Approximate values: calculated results with some random noise added.

Here the change in n-type Schottky barrier height for substitutional Se at the Ge site with 5 Ti and 1 Ge neighbours (site 1) on the amorphous side of the a-Ti₀.₅₀(Si,Ge)0.50/Si₀.₅Ge₀.₅ interface (wide sample 3) is given by approximate r2SCAN (VASP, unrelaxed) as 0.00 eV.
The approximate r2SCAN (VASP, relaxed, k points: 4) number for the change in n-type Schottky barrier height of a-Ti₀.₅₀Si₀.₅₀/Si (contact sample 20, dopant: B_Si, plane 5, site 2, NN: 4 Si) is about 1.15 eV.
With exchange and correlation described by approximate HSE06 (Ansatz, unrelaxed, k points: 2), the change in n-type Schottky barrier height for P for Ge in the film (site 3, with 5 Ti and 2 Ge as neighbours) at a contact of amorphous Ti0.50(Si,Ge)0.50 on Si0.5Ge0.5, sample 3 is 0.13 eV.
Applied to the Sn-doped a-Ti₀.₅₀(Si,Ge)0.50/Si₀.₅Ge₀.₅ contact (wide-cell sample 3, dopant on Ge site 5 in plane 4, with 1 Ge and 3 Si neighbors), approximate r2SCAN (VASP, relaxed, force limit: 0.01, spin orbit: False) gives the change in n-type Schottky barrier height as -0.07 eV.
Applied to Ga for Si in plane 1 (site 5, with 2 Ti and 3 Si as neighbours) at a contact of amorphous Ti0.50Si0.50 on Si, wide sample 9, approximate HSE06 + spin-orbit coupling gives the change in n-type Schottky barrier height as 0.05 eV.
Note that the approximate HSE06 + spin-orbit coupling change in n-type Schottky barrier height for a-Ti₀.₅₀Si₀.₅₀/Si (contact sample 14, dopant: Sn_Si, plane 4, site 1, NN: 4 Si) is -0.03 eV.
System: Se_Si at the a-Ti₀.₅₀Si₀.₅₀/Si interface (wide sample 4, layer 1, site 3, nearest neighbors: 3 Ti, 3 Si); functional: approximate HSE06 + spin-orbit coupling; change in n-type Schottky barrier height: -0.1 eV.
We report the approximate HSE06 + spin-orbit coupling change in n-type Schottky barrier height for a-Ni₀.₅₀Ge₀.₅₀/Ge (contact sample 3, dopant: P_Ge, plane 2, site 1, NN: 4 Ge) as about -0.56 eV.
Next is the gallium impurity occupying silicon site 6, surrounded by 7 Ti, in an amorphous Ti₀.₅₀Si₀.₅₀ contact layer on silicon (sample 15), where approximate r2SCAN (Ansatz, on VASP's structure) puts the change in n-type Schottky barrier height at about 0.0 eV.
Within approximate HSE06 + spin-orbit coupling, the change in n-type Schottky barrier height for As substituting for Ge in plane 3 at the interface of amorphous Ti₀.₃₃(Si,Ge)0.67 on Si₀.₅Ge₀.₅ (site 4, with 1 Ti, 1 Ge and 3 Si neighbors, sample 4) comes to about -0.43 eV.
Approximate HSE06 + spin-orbit coupling change in n-type Schottky barrier height for Sb for Si in plane 4 (site 3, with 4 Si as neighbours) at a contact of amorphous Ti0.50Si0.50 on Si, sample 7: about -0.63 eV.
This section concerns S substituting for Ge in plane 1 at the interface of amorphous Ti₀.₅₀(Si,Ge)0.50 on Si₀.₅Ge₀.₅ (site 3, with 3 Ti, 2 Ge and 1 Si neighbors, sample 2), whose change in n-type Schottky barrier height in approximate r2SCAN (VASP, relaxed, force limit: 0.01) is about 0.17 eV.
Within the approximate r2SCAN (VASP, relaxed, k points: 4, spin orbit: False) approximation, the change in n-type Schottky barrier height for Sb for Si in plane 5 (site 2, with 3 Ge and 1 Si as neighbours) at a contact of amorphous Ni0.50(Si,Ge)0.50 on Si0.5Ge0.5, sample 4 takes the value about -0.9 eV.
